ordered Mg0.4Cd0.6S (I-4m2), cadmium antisite on the sulfur site (Cd_S) by ML-HSE06 (remark: further charges may be stable) → (+1/0) charge transition level above the VBM 2.17 eV